Surrogate-model predictions

crystal & method & remark & work of separation [J/m2] \\
\hline
P21/c HfO2(10-1) on Pmn21 Ag3AsS4(010) & surrogate r2SCAN+rVV10 & - & 0.62 \\
LiPd(10-10) [P-6m2]/Ge$_{2}$Sb$_{2}$Te$_{5}$(0001) [P-3m1] stack & surrogate r2SCAN+rVV10 & this method failed a lab check: work of separation & 1.43 \\
TiSi$_{2}$(010) [Cmcm]/ZrRu(100) [Pm-3m] stack & surrogate r2SCAN+rVV10 & - & 5.11 \\
Ce(111)–LiTaO$_{3}$(11−20) (lithium niobate structure) interface & surrogate r2SCAN+rVV10 & this method failed a lab check: a work of adhesion's change between two substrates & 1.98 \\
P6/mmm BaAg5(11-21) on P63mc AlN(11-20) & surrogate r2SCAN+rVV10 & this method failed a lab check: work of separation & 1.2 \\
Ac(100) [Fm-3m]/Hf(0001) [P6$_{3}$/mmc] stack & surrogate r2SCAN+rVV10 & - & 2.31 \\
CoGe$_{2}$(110) [Cmce]/FeSe$_{2}$(101) [Pnnm] stack & surrogate r2SCAN+rVV10 & this method failed a lab check: work of separation & 1.83 \\
Nd(0001) [P6$_{3}$/mmc]/NbAs(101) [I4$_{1}$md] stack & surrogate r2SCAN+rVV10 & - & 3.13 \\
TbZn(110) [Pm-3m]/GdScO$_{3}$(110) [Pnma] stack & surrogate r2SCAN+rVV10 & this method failed a lab check: work of separation & 1.54 \\
TaSb$_{2}$(10-1) [C2/m]/YRh$_{2}$(111) [Fd-3m] stack & surrogate r2SCAN+rVV10 & - & 2.45 \\
I4/m Ba2CaWO6(110) on P4/nmm AgLaOS(102) & surrogate r2SCAN+rVV10 & - & 1.13 \\
P42/mnm MoO2(101) on Pnnm FeP2(001) & surrogate r2SCAN+rVV10 & this method failed a lab check: work of separation & 2.6 \\